Estimates, from a fitted model

Columns: ML-estimated tensile modulus [GPa]; ML-estimated formation enthalpy [eV/atom]; ML-estimated volume per atom V₀ [Å³]; ML-estimated θ_D [K]
HoMg2 62 -0.11 25.6 276
Ba3Co(CP)3 60 -0.61 23.7 252
W2SrN 180 -0.29 16.78 273
CdFe (Pnma, no. 62) 110 0.15 16.33 276
Cr3Ni5B10 360 -0.35 8.03 754
Ga2MnBr8 17 -1.1 32.0 137
Fe3C2 (Pnma, no. 62) 250 0.06 8.99 539
Ba2NbBO6 120 -3.1 14.46 357
diniobium carbide (Nb2C) 290 -0.60 13.89 494
Ti0.65Ta0.11V0.216Nb0.024C 470 -0.9 10.26 803
Ti0.2V0.8C0.86N0.1 420 -0.70 9.79 830
Zr3ZnN 210 -1.0 17.08 391
Ce0.29Nd0.71O1.925 180 -3.6 14.39 414
Ni0.296Pd0.444Tl1.04Zn0.22 63 -0.15 19.17 166
Ti0.99Gd0.01C0.91 450 -1.0 10.70 908
Zr1.93Ni2Sn1.07 180 -0.65 17.12 359